Estimates for ideal, clean interfaces

Within ML-r²SCAN+rVV10, ThOS(001) (P4/nmm) on a MoS₂(0001) (P6₃/mmc) substrate is found to have a work of separation of 0.3 J/m².
Ba(110) deposited on rutile-structured RuO₂(110) was studied in ML-r²SCAN+rVV10 (remark: this method has passed no lab check, and failed one on pairs that react), where its work of separation equals 3.15 J/m².
Within ML-r²SCAN+rVV10, CuPd(110) deposited on B-type pentoxide-structured Nb₂O₅(100) (remark: this method failed a lab check: a work of adhesion's change between two substrates) is found to have a work of separation of 1.08 J/m².
Within ML-r²SCAN+rVV10, Co(100) (Fm3̄m) on a Mo(110) (Im3̄m) substrate is found to have a work of separation of 4.89 J/m².
Ba(110) deposited on Ta-terminated TaN(0001) (tungsten carbide type) was studied in ML-r²SCAN+rVV10 (remark: this method has passed no lab check, and failed one on pairs that react), where its work of separation equals 2.17 J/m².
Within ML-r²SCAN+rVV10, Ti₅Si₃(101̄0) (P6₃/mcm) on a Hf₅Te₄(110) (I4/m) substrate is found to have a work of separation of 2.45 J/m².
CdS(101̄0) (P6₃mc) on a RbTmS₂(0001) (R3̄m) substrate was studied in ML-r²SCAN+rVV10, where its work of separation equals 0.35 J/m².
Pd₂Ge(112̄1) (P6̄2m) on a La₄Ti₃O₁₂(011̄2) (R3̄) substrate was studied in ML-r²SCAN+rVV10 (remark: this method failed a lab check: work of separation), where its work of separation equals 1.12 J/m².
BN(0001) (P6₃/mmc) on a K₂Se(111) (Fm3̄m) substrate was studied in ML-r²SCAN+rVV10, where its work of separation equals 0.24 J/m².
P63/mmc Ti2GaN(0001) on Cmcm ZrSi(010) was studied in ML-r²SCAN+rVV10, where its work of separation equals 4.56 J/m².
Within ML-r²SCAN+rVV10, Co₂FeAl(111) (Fm3̄m) on a Pt₂Te₃(0001) (R3̄m) substrate is found to have a work of separation of 2.35 J/m².
Within ML-r²SCAN+rVV10, NbN(101̄0) (P6̄m2) on a TaC(100) (Fm3̄m) substrate is found to have a work of separation of 1.34 J/m².
P63/mmc Ti(0001) on P-4m2 InGaP2(100) [zincblende (110)] was studied in ML-r²SCAN+rVV10 (remark: this method failed a lab check: work of separation), where its work of separation equals 2.96 J/m².
Within ML-r²SCAN+rVV10, P63/mmc Sr(10-11) on P-3m1 AgScSe2(10-10) (remark: this method failed a lab check: work of separation) is found to have a work of separation of 1.58 J/m².
Within ML-r²SCAN+rVV10, Zr₃Si(100) (P4₂/n) on a CaF₂(110) (Fm3̄m) substrate (remark: this method failed a lab check: work of separation) is found to have a work of separation of 1.29 J/m².
Within ML-r²SCAN+rVV10, Co₂Si(101) (Pnma) on a K₂PtCl₄(100) (P4/mmm) substrate (remark: this method failed a lab check: work of separation) is found to have a work of separation of 0.4 J/m².